Calculated results with some random noise added

monoclinic HfO2, nearest-neighbour pair of the S_O substitutional defect and a single C atom replacing O / approximate HSE06 (remark: a level of C_O–S_O may be missing) / binding energy (positive if they attract) (between neutral defects) 2.55 eV
monoclinic ZrO2, Ga on Zr's site next to Sc on Zr's site / approximate HSE06 (remark: the host may rearrange around Ga_Zr–Sc_Zr(0)) / binding energy (positive if they attract) (between neutral defects) 1.64 eV
4H-SiC (P63mc), Si on C's site next to a vacancy of C / approximate HSE06 (remark: Si_C–v_C can rearrange into a lower defect) / energy released by the reaction Si_C(0) + v_C(+1) → Si_C–v_C(+1) 1.26 eV
HfZrO4 (Pc), N on O's site next to Sr on Hf's site, an ordered alloy / approximate HSE06 / energy lowering upon pairing, N_O(-1) + Sr_Hf(-2) → N_O–Sr_Hf(-3) -0.24 eV